compound & space group & functional & density [g/cm³] \\
\hline
RbLi3TiS4 & R3m, #160 & ML-HSEsol & 2.19 \\